Formula, Space group, Case, Functional, Remark, Result
Ta5B6/Si(001), -, -, ML-r²SCAN with HSE06 band edges, this method failed a lab check, n-type SBH 0.5 eV
Au2SiS3, #58, -, ML-HSE06 hybrid DFT, -, predicted band gap Eg 2.3 eV
(112)-oriented Zr2Sn surface, #140, -, ML-RPBE, -, energy of hydrogen adsorption with the revised Perdew–Burke–Ernzerhof (RPBE) functional -1.0 eV
AlIrO3, #160, "point defect V_Al[0], Al-rich", ML-r2SCAN meta-GGA, -, energy of formation 7.0 eV
NaCuSe, P4/nmm, Se on Na's site, ML-HSE06 hybrid DFT, further charges may be stable, acceptor ionization energy (0/1−) 0.4 eV
Cu host with Hf solute at T = 400 K, -, -, ML-r2SCAN meta-GGA, -, grain-boundary segregation free energy ΔG_seg -0.9 eV
A15 wolfram, -, isolated Si solute atom, ML-r2SCAN meta-GGA, -, solution energy relative to the elemental solute 0.2 eV
"LaAlO3/Ba0.5Ca0.5Sn0.25Ge0.75O3 heterojunction, strained to SrTiO3 (001)", -, -, an ML model of a dielectric-dependent hybrid + spin-orbit coupling, this method failed a lab check, VBO (LaAlO3 − Ba0.5Ca0.5Sn0.25Ge0.75O3) 0.3 eV